{"formula": "tetragonal Hg2 Pb1 S3", "sg": "P4₂/nnm", "xc": "ML-DFT-HSE06", "formation energy [eV/atom]": -0.29}
{"formula": "Fe3NbS", "sg": "Pm-3m", "xc": "ML-DFT-r2SCAN", "plasma frequency [eV]": 3.66}
{"formula": "Hf₅Si₃/H-terminated diamond (001) Schottky junction", "xc": "ML-r²SCAN with HSE06 band edges", "remark": "this method failed a lab check", "electron barrier [eV]": 4.82}
{"formula": "rhombohedral O24 P6 Sn5(2-1-19) surface", "sg": "R3", "case": "from the bulk band edges", "xc": "ML-DFT-r2SCAN", "ionization energy [eV]": 7.89}
{"formula": "cubic Al24 Cu1 Hg4 Se11", "sg": "F-43m", "xc": "ML-DFT-r2SCAN", "formation energy [eV/atom]": -0.35}
{"formula": "R3c BiAlO3(11-20) on R-3m B6As(10-11)", "xc": "ML-r²SCAN+rVV10 with HSE06 band edges", "valence offset (film less substrate) [eV]": -1.55}
{"formula": "rhombohedral Bi4 O9 S3(3-1-21) surface", "sg": "R3", "xc": "ML-DFT-r2SCAN", "surface energy [J/m2]": 0.32}
{"formula": "monoclinic Ce1 K2 Se3", "sg": "C2/m", "xc": "ML-DFT-r2SCAN", "mean electron effective mass [m_e]": 47}
{"formula": "tetragonal Cr2 In3 Sc1", "sg": "P4/mmm", "xc": "ML-DFT-r2SCAN", "formation energy [eV/atom]": -0.16}
{"formula": "trigonal S3 Zr2", "sg": "P-31c", "xc": "ML-DFT-r2SCAN", "formation energy [eV/atom]": -1.83}
{"formula": "rhombohedral Cd4 Ir1 O6", "sg": "R-3c", "case": "oxygen vacancy (Va_O) diffusion, path: the easiest", "xc": "ML-r²SCAN on a learned potential's paths", "migration barrier [eV]": 1.22}
{"formula": "YIn₃/ZnS (001) Schottky junction", "xc": "ML-r²SCAN with HSE06 band edges", "remark": "this method failed a lab check", "electron barrier [eV]": 0.78}
{"formula": "LaAsPdPt3", "sg": "P1", "case": "(001) surface", "xc": "ML-DFT-r2SCAN", "work function [eV]": 4.30}
{"formula": "monoclinic Co1 O3 Ra1", "sg": "C2/m", "case": "point defect Va_Co", "xc": "ML-r²SCAN with HSE06 band edges", "remark": "further charges may be stable", "transition level above valence band (0/-1) [eV]": 1.46}
{"formula": "CaPbSiO5", "sg": "C2/c", "case": "Si and Pb on each other's sites, charge: 0", "xc": "ML-DFT-r2SCAN", "energy to exchange two nearby atoms [eV]": 2.60}
{"formula": "tetragonal H1 Pd2 Zn1", "sg": "I-4m2", "xc": "ML-DFT-r2SCAN", "formation energy [eV/atom]": -0.30}